Q: What does ML-r2SCAN meta-GGA give for CsAg3HfTe4 (P-43m)?
A: The r²SCAN bandgap excluding SOC is 2.00 eV.